Values estimated by a neural network for possibly hypothetical materials.

When Pt3Sn(111) on BeAl2O4(100) (olivine structure) is calculated with ML-r2SCAN+rVV10 with HSE06 band edges, the Schottky barrier to the conduction band is 5.57 eV.
When Pt(001)/WO3(001) is calculated with ML-r2SCAN+rVV10 with HSE06 band edges, the Schottky barrier to the conduction band is 0.34 eV.
We ran ML-r2SCAN+rVV10 with HSE06 band edges on Ta(110)/CaWO4(001) and found that its Schottky barrier to the conduction band is 1.18 eV.
When Co(0001) on NaTaO3(001) (orthorhombic perovskite structure) is calculated with ML-r2SCAN+rVV10 with HSE06 band edges, the Schottky barrier to the conduction band is 0.28 eV.
We ran ML-r2SCAN+rVV10 with HSE06 band edges on Ni(001)/LiTaO3(10−10) and found that its Schottky barrier to the conduction band is 1.47 eV.
We ran ML-r2SCAN+rVV10 with HSE06 band edges on Sb(0001)/YAlO3(100) and found that its Schottky barrier to the conduction band is 3.80 eV.
When Ag(111)/KBr(001) is calculated with ML-r2SCAN+rVV10 with HSE06 band edges, the Schottky barrier to the conduction band is 2.42 eV.
We ran ML-r2SCAN+rVV10 with HSE06 band edges on Os(0001)/ZnO(11−20) and found that its Schottky barrier to the conduction band is 0.21 eV.
We ran ML-r2SCAN+rVV10 with HSE06 band edges on Os(0001)/MgTiO3(0001) and found that its Schottky barrier to the conduction band is 2.14 eV.
We ran ML-r2SCAN+rVV10 with HSE06 band edges on Fe(110) on BeAl2O4(101) (olivine structure) and found that its Schottky barrier to the conduction band is 4.28 eV.
We ran ML-r2SCAN+rVV10 with HSE06 band edges on Tl(0001)/BiOCl(001) and found that its Schottky barrier to the conduction band is -0.22 eV.
We ran ML-r2SCAN+rVV10 with HSE06 band edges on Pb(001)/Sc2Si2O7(110) and found that its Schottky barrier to the conduction band is 1.75 eV.
When Rh(111)/AlN(10−10) is calculated with ML-r2SCAN+rVV10 with HSE06 band edges, the Schottky barrier to the conduction band is 3.43 eV.
We ran ML-r2SCAN+rVV10 with HSE06 band edges on Na(110)/YPO4(100) and found that its Schottky barrier to the conduction band is 2.17 eV.
When Co(0001) on LiF(001) (rock salt structure) is calculated with ML-r2SCAN+rVV10 with HSE06 band edges, the Schottky barrier to the conduction band is 6.43 eV.
We ran ML-r2SCAN+rVV10 with HSE06 band edges on Ir(111)/Ti-terminated CaTiO3(010) and found that its Schottky barrier to the conduction band is 0.86 eV.